## rhombohedral NaSbSeS (R3m)
ML-r2SCAN+rVV10 results
energy separation between the two lowest conduction bands: 1.1 eV